In place of calculations or measurements, all entries below give a machine-learned model's estimate of what the named method would yield. Some random noise has been added.

Note on the Sn(100)/rock salt-type TaC(001) boundary decorated with chlorine at a coverage of 0.67 ML (remark: not checked against measurements): relaxed film-substrate work of separation with ML-r²SCAN is 0.18 J m⁻².
Property: film-substrate work of separation (including relaxation, with the impurity remaining on the surface where it is more stable); system: the Al(111)-on-C49-type HfSi<sub>2</sub>(101) interface carrying 0.70 ML of fluorine (remark: this method has passed no lab check, and failed one on pairs that react); ML-r²SCAN+rVV10 value: 1.33 J m⁻².
Within the ML-r²SCAN approximation, the relaxed separation energy per unit area for the Pd(001)/BaO-terminated cubic perovskite-type BaTiO<sub>3</sub>(001) junction incorporating titanium impurities at 3.8e14 cm⁻² (remark: not checked against measurements) takes the value 1.10 J m⁻².
The impurity-modified work of separation obtained with ML-r²SCAN for a film of Ti(0001) on rock salt-type ScN(001) with zirconium at 1.30 monolayer coverage at the interface (remark: not checked against measurements) is about 2.8 J m⁻².
Note on Ir(001) deposited over boron at a coverage of 1/3 ML on B-type pentoxide-type Ta<sub>2</sub>O<sub>5</sub>(110) (remark: this method failed a lab check: a work of adhesion's change between two substrates): interfacial work of separation with ML-r²SCAN+rVV10 is about 1.4 J m⁻².
The work of adhesion (energy per area to part the interface into relaxed surfaces, leaving the impurity where the energy is lower) that ML-r²SCAN+rVV10 assigns to Cu(111) bonded to MnP-type NiGe(210) with 2.0e14 atoms/cm² of carbon in between (remark: this method has passed no lab check, and failed one on pairs that react) is 2.5 J m⁻².
Question: For CuPd(110) on zircon-type YVO<sub>4</sub>(100) with 3/4 ML of boron between them (remark: this method failed a lab check: a work of adhesion's change between two substrates), what is the relaxed separation energy per unit area in ML-r²SCAN+rVV10? Answer: 0.83 J m⁻².
This section concerns the Ag(111)-on-B-terminated aluminium diboride-type VB<sub>2</sub>(0001) interface carrying fluorine at 5.6 atoms per nm² (remark: this method has passed no lab check, and failed one on pairs that react), whose relaxed work of adhesion in ML-r²SCAN+rVV10 is about 1.0 J m⁻².
For the Pt(001)/HfO<sub>2</sub>(-111) (baddeleyite type) interface with 13.0 sulfur atoms per square nanometre (remark: not checked against measurements), ML-r²SCAN gives the work of separation (relaxed separated slabs minus the joined interface, per unit area, with the impurity on its preferred side) as about 0.01 J m⁻².
With the ML-r²SCAN functional, the relaxed separation work (lower of the values for leaving the impurity on the film or on the substrate) for the Cu(111)/anti-anatase-type Mo<sub>2</sub>N(001) stack with 5.5e14 atoms/cm² of sulfur between the layers (remark: not checked against measurements) works out to about 0.7 J m⁻².
ML-r²SCAN puts the relaxed separation work (lower of the values for leaving the impurity on the film or on the substrate) for Fe(110) deposited over 0.20 ML of chlorine on delafossite-type PdCoO<sub>2</sub>(01-12) (remark: not checked against measurements) at about 0.7 J m⁻².
Within ML-r²SCAN+rVV10, the work of separation (relaxed separated slabs minus the joined interface, per unit area, with the impurity on its preferred side) for the interface between In(101) and Mo-terminated CuAl2-type Mo<sub>2</sub>B(001) containing 13.6 nitrogen atoms per square nanometre (remark: this method has passed no lab check, and failed one on pairs that react) comes to 1.5 J m⁻².
Note that the ML-r²SCAN+rVV10 relaxed work of separation for the interface between Zr(0001) and rhombohedral trifluoride-type AlF<sub>3</sub>(11-20) containing 5.8 atoms of manganese per square nanometre (remark: this method failed a lab check: a work of adhesion's change between two substrates) is 0.87 J m⁻².
Going by ML-r²SCAN, the relaxed interfacial work of separation for a film of Cr(110) on niobium monoxide-type NbO(110) with 5.3 phosphorus atoms per square nanometre at the interface (remark: not checked against measurements) should be about 2.7 J m⁻².
Our ML-r²SCAN estimate of the interfacial work of separation (both surfaces relaxed, impurity retained by the one that binds it more strongly) for Ag(111) deposited over oxygen at an areal density of 9.3 nm^-2 on Ti-terminated 211 MAX-type Ti<sub>2</sub>AlC(0001) (remark: not checked against measurements) is 0.5 J m⁻².
Going by ML-r²SCAN+rVV10, the relaxed work of adhesion for an interface holding 1.9 atoms of titanium per square nanometre between Ir(111) and antifluorite-type Na<sub>2</sub>O(111) (remark: this method failed a lab check: a work of adhesion's change between two substrates) should be 1.4 J m⁻².
